Rough figures, taken from calculations and perturbed at random.

Next is V_{Be}-mediated Li_{Be} diffusion in wurtzite beryllium oxide (#186, charge state -3) (remark: The guest and the vacancy have formal charges of one sign, so they may repel, and be kept together only by the definition), where approximate DFT (r2SCAN) puts the migration energy for two-dimensional diffusion in the (0 0 1) plane at 1.6 eV.
The entry for a Bi(0001)/Mg₂SiO₄(100) stack records the approximate r2SCAN+rVV10 with HSE06 band edges ΦBn as about 4.37 eV.
The approximate DFT (r2SCAN) value of the impurity segregation energy (interface minus bulk In₀.₅Ga₀.₅P) for a substitutional S impurity (As or P site) at the In₀.₅Ga₀.₅P/GaAs(001) interface (0.78×10¹⁴ per cm²) is about 0.06 eV.
For crystalline V3Pt on amorphous Al2O3 with 2 O/nm² between them (remark: a learned potential made the glass), the approximate DFT (r2SCAN) unrelaxed interfacial separation energy per unit area is about 3.2 J m⁻².
We report the approximate r2SCAN+rVV10 unrelaxed separation energy per unit area for monolayer PtSe2 on Al(110) as about 0.56 J m⁻².
The migration barrier in all three dimensions obtained with approximate hybrid DFT (HSE06) for H migration by the interstitial mechanism in Sc2O3 (Ia-3, bixbyite, charge +1) is about 0.6 eV.
System: the (Zr_{Hf} + Liᵢ) complex in monoclinic hafnium oxide (remark: some electrons of Zr_Hf–Li_i(0) may be the host's own); functional: approximate hybrid DFT (HSE06); binding energy of the complex (neutral pair from neutral constituents, isolated defects minus complex): -0.03 eV.
The approximate hybrid DFT (HSE06) value of the binding energy of the complex (neutral pair from neutral constituents, isolated defects minus complex) for the (V_{Si} + Hᵢ) complex in disilicon dinitride oxide (#36) (remark: the host may rearrange around v_Si–H_i(0); v_Si–H_i(0) may not be converged; v_Si can rearrange into a lower defect) is about 4.92 eV.
The approximate hybrid DFT (HSE06) data give the donor level (+/0) above Ev for the (Mg_{Sc} + V_{Sc}) complex in cubic scandium oxide (remark: Mg_Sc–v_Sc(+1) can rearrange into a lower defect; the host may rearrange around Mg_Sc–v_Sc(+1)) as about 1.50 eV.
The value we adopt for the approximate DFT (r2SCAN) partitioning energy (bulk Ge minus bulk Si) of magnesium substituted for germanium or silicon at the interface of Ge grown on Si(001) (1.69×10¹⁴ per cm²) is about -1.08 eV.
